1. K8Sb2Se (space group Immm): ML-r2SCAN+rVV10 average electron effective mass 0.207 m₀
2. K2Hg2NiBr8 (space group P-1): ML-HSE estimated band gap 2.99 eV
3. interface between WIr and ZnS (110): ML-r²SCAN interfacial energy σ 1.79 J m-2
4. RaV2MoO9 (space group R-3): ML-r²SCAN (remark: without LO-TO splitting) highest Γ-point phonon frequency 1002 cm-1
5. interface between Y0.8Tb0.2O2.4 and GaN: ML-r2SCAN with hybrid band edges (remark: a learned potential made the glass; this method failed a lab check; 4f levels left out) electron barrier from GaN into Y0.8Tb0.2O2.4 1.73 eV
6. orthorhombic SrHfO3 (010)/β-SiB3 (010) stack: ML-r2SCAN+rVV10 with HSE06 band edges hole barrier from SrHfO3 into SiB3 -2.62 eV
7. Y3CN (space group Fddd): ML-r²SCAN ħω_p 2.33 eV
8. amorphous Ge30Ag14Te56: ML-r2SCAN+rVV10 (remark: a learned potential made the glass) Young's modulus 30.2 GPa
9. β-Al1.5In0.25Ga0.25O3/β-(Al0.625Ga0.375)2O3 interface, strained to β-Al0.25In0.25Ga1.5O3 (010): an ML model of a dielectric-dependent hybrid + SOC (remark: this method failed a lab check) electron barrier from β-Al1.5In0.25Ga0.25O3 into β-Al1.25Ga0.75O3 0.29 eV
10. Al2O3–largely disordered AuTi interface: ML-r²SCAN (remark: a learned potential made the glass; this method failed a lab check) effective work function (EWF) 4.02 eV
11. LuMgAl10 (space group Pmmm): ML-r²SCAN estimated band gap 0.00 eV
12. CuAl3Se5 (space group P1): ML-r²SCAN ΔHf -0.88 eV atom⁻¹